compound, space group, method, spacing of the two lowest conduction bands in the spin channel of the CBM [eV]
SnMnCaO₄, Pmc2₁, ML-r²SCAN+U, 1.59
GdLu(PO4)2, I-4m2, ML-r²SCAN, 0.02
Yb₅FeP₆O₂₄, P1, ML-r²SCAN+U, 0.03
Ni₂Ca₃Ge₄O₁₄, C2/c, ML-r²SCAN+U, 0.01
Gd3Si2B3O13, P-1, ML-r²SCAN, 0.00
AgNp₄K₃H₈F₃₂, Cmmm, ML-r²SCAN+rVV10, 0.02
alpha-manganese(II) orthogermanate, -, ML-r²SCAN, 1.49
VTe₄O₁₂, C2/m, ML-r²SCAN+U, 0.19
C₈H₁₀CuF₆S₂, P-1, ML-r²SCAN+rVV10, 1.39
VSrF₅, C2/c, ML-r²SCAN+U, 1.22
C₈H₇CoN₃O₂S₂, P-1, ML-r²SCAN+rVV10, 0.05
TaRuNiO₆, Pmn2₁, ML-r²SCAN+U, 0.03
NiMg₂F₆, C2/m, ML-r²SCAN+U, 0.04
KCrHfS4, P2/m, ML-r²SCAN, 0.03
VO₅N, P4/n, ML-r²SCAN+U+rVV10, 0.02
NbTaGdSmCa₄O₁₂, I4/m, ML-r²SCAN, 0.04
MoRh₂CrO₆, R3, ML-r²SCAN+U, 0.10
UAg₂CuS₄, P2/m, ML-r²SCAN, 0.05
LaMnCr2Po3O12, F-43m, ML-r²SCAN+U, 0.15
VLi₂GeO₅, P4/nmm, ML-r²SCAN+U, 0.00
Sn₃Co₇ScO₁₈, C2, ML-r²SCAN+U, 0.04
PuLiNaCl₆, P-31c, ML-r²SCAN+U+rVV10, 0.00
K₃Rb₂Te₃OsS₃, R-3, ML-r²SCAN, 0.06
NaU₉SnSb₁₂Pt₉, I-43d, ML-r²SCAN, 0.02